# A fitted model's guesses for possibly hypothetical materials

When Y-doped Ti at 400 K is calculated with ML-r²SCAN, the Gibbs energy of GB segregation is -0.29 eV.

We ran ML-vdW-DF3-opt2 on Cu2OBr2 (space group C2/m) and found that its estimated band gap is 0.13 eV.

When CuHfMnSe4 (space group Imma) is calculated with ML-r²SCAN, the shear modulus is 25.3 GPa.

When Ca3CoO6Ru (space group P1) is calculated with ML-r²SCAN+U, the bulk modulus B is 127 GPa.

When GeS monolayer/Ag(111) is calculated with ML-r²SCAN+rVV10 with HSE06 band edges (remark: this method failed a lab check), the n-type Schottky barrier is 0.90 eV.

We ran ML-RPBE on Ca3La3Pd4(100) (space group Amm2) and found that its RPBE-calculated chlorine adsorption energy ΔE_Cl* is -2.88 eV.

We ran ML-r²SCAN+rVV10 on a-Ge40S9Se51 (remark: a learned potential made the glass) and found that its mass density is 4.28 g/cm³.

We ran ML-r²SCAN on NaSr2ReO6 (space group P-1) (at 300 K) and found that its isotopically pure lattice thermal conductivity is 1.69 W m⁻¹ K⁻¹.